Surrogate-model predictions (not calculations):

Calculations on O migration by the vacancy mechanism in SrTa4O6 (P4/mmm) (path: the easiest) with ML-r2SCAN on a learned potential's paths yield a migration energy barrier of 1.8 eV.
With ML-r2SCAN on a learned potential's paths, we obtain for fluorine diffusion via vacancies in Rb2Bi2C3O9F2 (Cm) (ion charge: -1, path: the easiest) a migration energy barrier of 0.5 eV.
Calculations on diffusion of interstitial lanthanum in LaAsP (P1) (ion charge: 3, path: the easiest) with ML-r2SCAN on a learned potential's paths yield a migration energy barrier of 0.9 eV.
Calculations on Pd migration by the vacancy mechanism in Pd2Sb3Te (P-3m1) (path: the easiest) with ML-r2SCAN on a learned potential's paths yield a migration energy barrier of 1.5 eV.
With ML-r2SCAN on a learned potential's paths, we obtain for chlorine diffusion via vacancies in Tm5O10Se2Cl3 (C2/m) (ion charge: -1, path: the easiest) a migration energy barrier of 0.8 eV.
With ML-r2SCAN+U on a learned potential's paths, we obtain for diffusion of interstitial oxygen in LaPO3 (P2_1/c) (ion charge: -2, path: the easiest) a migration energy barrier of 0.5 eV.
Calculations on strontium diffusion via vacancies in In2CuSr (Cmcm) (path: the easiest) with ML-r2SCAN on a learned potential's paths yield a migration energy barrier of 1.0 eV.
Calculations on Zn migration by the vacancy mechanism in ZnSiN2 (Pna21) (charge: 2, path: the easiest) with ML-r2SCAN on a learned potential's paths yield a migration energy barrier of 0.8 eV.
Calculations on Pu migration by the vacancy mechanism in Pu2Au3InGe4 (P-4m2) (path: the easiest) with ML-r2SCAN on a learned potential's paths yield a migration energy barrier of 2.3 eV.
With ML-r2SCAN on a learned potential's paths, we obtain for diffusion of interstitial lithium in Li3SbSe4 (I-42m) (path: the easiest) a migration energy barrier of 0.3 eV.
Calculations on diffusion of interstitial selenium in Mo3Hf6Lu8Se6S24 (R-3) (path: the easiest) with ML-r2SCAN+rVV10 on a learned potential's paths yield a migration energy barrier of 0.8 eV.
With ML-HSE06 on a learned potential's paths, we obtain for diffusion of interstitial silver in Ag3SO4 (Fm-3m) (ion charge: 2, path: the easiest) a migration energy barrier of 0.1 eV.
With ML-r2SCAN+rVV10 on a learned potential's paths, we obtain for Cu migration by the interstitial mechanism in Cs2CuAs (Cmcm) (charge: 1, path: the easiest) a migration energy barrier of 0.4 eV.
Calculations on Al migration by the vacancy mechanism in Li3AlSi2 (P-62m) (path: the easiest) with ML-r2SCAN on a learned potential's paths yield a migration energy barrier of 0.8 eV.
With ML-HSE06 on a learned potential's paths, we obtain for Cl migration by the interstitial mechanism in In3Si2O8Cl (C2/c) (charge: -1, path: the easiest) a migration energy barrier of 0.6 eV.
With ML-HSE06 on a learned potential's paths, we obtain for lithium diffusion via vacancies in Li2SeO3 (P2_1/c) (ion charge: 1, path: the easiest) a migration energy barrier of 0.5 eV.